Estimated by a model fitted to DFT

cadmium tin arsenide (110) with a Mo₅Ge₃(110) overlayer by ML-estimated r²SCAN+rVV10 (remark: this method failed a lab check: work of separation) => interface separation energy 2.42 J m-2
platinum diselenide (0001) with a tantalum arsenide (001) overlayer by ML-estimated r²SCAN+rVV10 => interface separation energy 1.52 J m-2
lanthanum nitride (100) with a barium hydride iodide (001) overlayer by ML-estimated r²SCAN+rVV10 => interface separation energy 0.26 J m-2
Pm-3m ErMg(110) on Cmc21 Si2N2O(110) by ML-estimated r²SCAN+rVV10 (remark: this method failed a lab check: work of separation) => interface separation energy 2.95 J m-2
CaPtO₃(010) with a lithium cyanamide (101) overlayer by ML-estimated r²SCAN+rVV10 => interface separation energy 1.52 J m-2
KErS₂(0001) with a zirconium monotelluride (10-11) overlayer by ML-estimated r²SCAN+rVV10 (remark: this method failed a lab check: work of separation) => interface separation energy 0.3 J m-2
zinc orthostannate (001) [spinel (100)] with an iron rhodium (110) overlayer by ML-estimated r²SCAN+rVV10 (remark: this method failed a lab check: work of separation) => interface separation energy 2.24 J m-2
tetragonal germanium dioxide (100) with a niobium gallium carbide (10-10) overlayer by ML-estimated r²SCAN+rVV10 (remark: this method failed a lab check: work of separation) => interface separation energy 1.63 J m-2
phosphorus pentoxide (100) with a Hf₃Si₂(110) overlayer by ML-estimated r²SCAN+rVV10 (remark: this method failed a lab check: work of separation) => interface separation energy 1 J m-2
t-HfO₂(101) with a β-MoTe₂(001) overlayer by ML-estimated r²SCAN+rVV10 (remark: this method failed a lab check: work of separation) => interface separation energy 0.47 J m-2
magnesium germanium phosphide (001) with a neodymium oxyselenide (01-11) overlayer by ML-estimated r²SCAN+rVV10 => interface separation energy 0.84 J m-2
MnGa(001) with a Mo₃Te₄(10-11) overlayer by ML-estimated r²SCAN+rVV10 => interface separation energy 1.79 J m-2
pentaniobium trisilicide (100) with a PdGa(110) overlayer by ML-estimated r²SCAN+rVV10 => interface separation energy 3.44 J m-2
chromium(100) with a tantalum disulfide (0001) overlayer by ML-estimated r²SCAN+rVV10 => interface separation energy 2.23 J m-2
calcium zirconate (001) with an indium(101) overlayer by ML-estimated r²SCAN+rVV10 (remark: this method failed a lab check: work of separation) => interface separation energy 0.62 J m-2
Mo₃Ge(110) with a tungsten disilicide (001) overlayer by ML-estimated r²SCAN+rVV10 => interface separation energy 4.99 J m-2